Values estimated by a neural network.

c-BN(110) covered by MoNi₃ by ML-r2SCAN with HSE06 band edges (remark: this method failed a lab check) -> Φ_Bn 3.0 eV
Cs₂Tl₁₄Pd₇SeCl₃₂ (C2/m) by ML-r2SCAN+rVV10 -> estimated E_g 1.3 eV
a-Ti₀.₇Y₀.₃O₁.₈₅ on SiGe₃ by ML-r2SCAN with hybrid band edges (remark: a learned potential made the glass; this method failed a lab check) -> electron barrier from the semiconductor into the insulator 1.1 eV
AlP(001) covered by CuAl by ML-r2SCAN with HSE06 band edges (remark: this method failed a lab check) -> Φ_Bn 0.7 eV
Y₂Ru₂CP₂ (C2/m) by ML-r²SCAN -> plasma energy 3.5 eV
I41/a CaMoO4(001) on P-4m2 AlInP2(100) [zincblende (110)] by ML-r2SCAN+rVV10 (remark: this method failed a lab check) -> work of separation (WoS) 0.8 J m-2
InP₁₋ₓSbₓ (x = 0.9375)/InSb, strained to In₀.₈₁₂₅Ga₀.₁₈₇₅Sb (001) by ML-HSE06+SOC (remark: this method failed a lab check) -> electron barrier from the first layer into the second layer 0.1 eV
R3̄m Ba₃P₂O₈(0001)/Fm3̄m Rb₂TeCl₆(100) stack, lattice match 3 by ML-r2SCAN+rVV10 with HSE06 band edges -> hole barrier from the film into the substrate 0.0 eV
ZnBe₂Se₂S (Imm2), (100)-oriented surface by ML-r²SCAN -> ionisation energy 6.3 eV
ZrAl₃C₄ (Cmmm), (010)-oriented surface by ML-r²SCAN -> surface energy γ 1.2 J m-2
La3Ni (Pnma) by ML-r²SCAN -> plasma energy 1.9 eV
Al₂CrO₅ (Cmcm) by ML-HSE -> enthalpy of formation -2.7 eV atom⁻¹